Neural-network predictions (not simulated directly):

| Compound | Space group | Case | Functional | Remark | Result |
|---|---|---|---|---|---|
| Mn₂Cd₄P₉O₃₀ | R3̄m | - | ML-r2SCAN+U | - | static relative permittivity 7.8 |
| Cs₂ThU₃O₁₂ | R3̄m | - | ML-PBEsol+U | without LO-TO splitting | highest optical phonon frequency at Γ 806 cm⁻¹ |
| Ca₉Tl₂O₁₂ | C2/m | - | ML-r2SCANh | - | estimated energy band gap 3.02 eV |
| Sc₈In₄Ni₇Pt | Immm | - | ML-DFT-r2SCAN | - | estimated energy band gap 0.00 eV |
| crystalline TiAlN₂/amorphous SiO₂ | - | - | ML-DFT-r2SCAN | a learned potential made the glass; this method failed a lab check | effective gate work function φm,eff 3.19 eV |
| CaAg₂Zn₂ | I4/mmm | - | ML-DFT-r2SCAN | - | formation energy -0.19 eV/atom |
| Eu₃Pt₇B₂ | R3̄m | - | ML-DFT-r2SCAN | - | plasma energy 2.62 eV |
| MgAgIn₂ | P4/mmm | - | ML-DFT-r2SCAN | - | formation energy -0.06 eV/atom |
| YSc₂Ru | P4/mmm | - | ML-r2SCAN, quasi-harmonic to first order | - | r²SCAN orientation-averaged coefficient of linear thermal expansion at room temperature 9.4 ppm/°C |
| melt-quenched amorphous Si₀.₇Al₀.₃O₁.₃N₀.₃₆₇ | - | - | ML-r2SCAN+rVV10 | a learned potential made the glass | E 119 GPa |
| Mg2SnO4 | P42/ncm | Sn and Mg on each other's sites, charge: 0 | ML-DFT-r2SCAN | - | defect formation energy E_form of a closely spaced antisite pair 1.35 eV |
| amorphous Ge8Si19S73 | - | - | ML-r2SCAN+D3 | a learned potential made the glass | estimated bandgap energy with band tails omitted 2.69 eV |
| UI₂Br₂ | C2/c | - | ML-DFT-HSE06 | - | estimated energy band gap 2.36 eV |
| Bi₂Rh | Fd3̄m | (111) facet | ML-DFT-r2SCAN | - | WF 4.03 eV |
| Li₂SiO₂(NH₂)₂ | P2₁/c | - | ML-DFT-r2SCAN | without LO-TO splitting | highest optical phonon frequency at Γ 3620 cm⁻¹ |
| Zr₃SiO₈ | I4̄2m | N dopant on an O site (NO), optimal growth conditions for forming the defect | ML-r2SCAN with HSE06 band edges | further charges may be stable | energy of defect formation with the Fermi level at the gap centre 1.40 eV |
| CaMnTi₂O₆ | Amm2 | neutral O vacancy (VO), oxygen-rich environment | ML-r2SCAN+U | - | energy of formation 5.67 eV |
| RbGaPo₂ | I4/mcm | - | ML-DFT-r2SCAN | - | effective mass of electrons 0.261 m0 |
| Ti3Si3Sb6WO24 | P1 | - | ML-DFT-r2SCAN | - | bulk elastic modulus 54 GPa |
| DyPtSb | F-43m | Si on Sb's site | ML-DFT-HSE06 | further charges may be stable; 4f levels left out | (0/−) CTL above the VBM 0.00 eV |
| SrHg₂Ge₂ | I4/mmm | - | ML-DFT-r2SCAN | - | shear modulus G 17.1 GPa |
| RbBi2Br7 | P-1 | - | ML-r2SCAN+rVV10 | - | bulk elastic modulus 13.6 GPa |
| Sr4Ca8Sn3P12 | P-43n | temperature: 300 | ML-r2SCAN+rVV10 | - | mean κ_lat at room temperature with no phonon–isotope scattering (r2SCAN phonon BTE) 1.69 W/(m·K) |
| BaZn₂Ir₂ | I4/mmm | - | ML-DFT-r2SCAN | without LO-TO splitting | highest optical phonon frequency at Γ 202 cm⁻¹ |